Properties predicted by machine learning for materials that may not exist

ML-r2SCAN+rVV10 shifted to the HSE06 gap run on In2BeTe4 in I-42m finished: birefringence at 589 nm = 0.18
ML-r2SCAN+rVV10 shifted to the HSE06 gap run on C5H11Cl2O3Sn in P-1 finished: birefringence at 589 nm = 0.07
ML-r2SCAN+U shifted to the HSE06 gap run on Th4CaCs9O18F6 in Pmmn finished: birefringence at 589 nm = 0.06
ML-r2SCAN shifted to the HSE06 gap run on BiCa4Li3SeS6 in P1 finished: birefringence at 589 nm = 0.10
ML-r2SCAN+U shifted to the HSE06 gap run on Fe7Li5O3F13 in P1 finished: birefringence at 589 nm = 0.06
ML-r2SCAN+U shifted to the HSE06 gap run on LaMoO4Cl in P21/c finished: birefringence at 589 nm = 0.06
ML-r2SCAN+U shifted to the HSE06 gap run on YVO3 in Pnma finished: birefringence at 589 nm = 0.11
ML-r2SCAN shifted to the HSE06 gap run on Ba3CaRuSe6 in R-3c finished: birefringence at 589 nm = 0.5
ML-r2SCAN+rVV10 shifted to the HSE06 gap run on C6H12BO4N2I in P1 finished: birefringence at 589 nm = 0.14
ML-r2SCAN+rVV10 shifted to the HSE06 gap run on ordered Rb0.5K0.5AgBr2 in I222 finished: birefringence at 589 nm = 0.12
ML-r2SCAN+rVV10 shifted to the HSE06 gap run on HgK3I5 in I4/mcm finished: birefringence at 589 nm = 0.05
ML-r2SCAN shifted to the HSE06 gap run on Ag5K3HBr2F5 in C2/m finished: birefringence at 589 nm = 0.11
ML-r2SCAN shifted to the HSE06 gap run on InEuK6P4O16 in R3m finished: birefringence at 589 nm = 0.021
ML-r2SCAN+rVV10 shifted to the HSE06 gap run on SnCs3AsS7 in I-4m2 finished: birefringence at 589 nm = 0.19
ML-r2SCAN shifted to the HSE06 gap run on LiHgN2O4 in Fdd2 finished: birefringence at 589 nm = 0.4
ML-r2SCAN shifted to the HSE06 gap run on Sn2NpNaRa2O9 in Fm-3m finished: birefringence at 589 nm = 0.015
ML-r2SCAN+U+rVV10 shifted to the HSE06 gap run on C4H8N2PdO6 in P2_1/c finished: birefringence at 589 nm = 0.15
ML-r2SCAN shifted to the HSE06 gap run on Mg2LiCs2H7 in I4/mmm finished: birefringence at 589 nm = 0.013
ML-r2SCAN+rVV10 shifted to the HSE06 gap run on Zn2HgSeS2 in Cmc2_1 finished: birefringence at 589 nm = 0.07
ML-r2SCAN+rVV10 shifted to the HSE06 gap run on ordered Y6OsI8.75Cl1.25 in P-1 finished: birefringence at 589 nm = 0.3
ML-r2SCAN+U+rVV10 shifted to the HSE06 gap run on Fe3Na2KCs3Cl12 in I-4 finished: birefringence at 589 nm = 0.012
ML-r2SCAN+U shifted to the HSE06 gap run on CoMg4O8 in C2/m finished: birefringence at 589 nm = 0.7
ML-r2SCAN+rVV10 shifted to the HSE06 gap run on GaAgCl3 in P2_1/m finished: birefringence at 589 nm = 0.07
ML-r2SCAN+U+rVV10 shifted to the HSE06 gap run on RbHgYCl6 in C2 finished: birefringence at 589 nm = 0.05